ML estimates for possibly hypothetical materials.

[ML-DFT (r2SCAN)] Ba2 Ir1 K8 O8 [P21/c, no. 14]: separation between the lowest conduction band and the next one of the same spin = 0.00 eV
[ML-DFT (r2SCAN)] Al1 B2 Ca2 Pd1 Pt6 [R-3m, no. 166]: Im ε_inter at ħω = 2 eV = 18.3
[ML-DFT (r2SCAN)] Ga5 Hf3 Mn15 Ta1 Zr16 [C2/m, no. 12]: d ln μ/d ln V of the magnetic moment μ = 1.22
[ML-DFT (r2SCAN)] Ba13Sr2Bi3Au24 intermetallic [P-1, no. 2]: average sound velocity = 1.44 km/s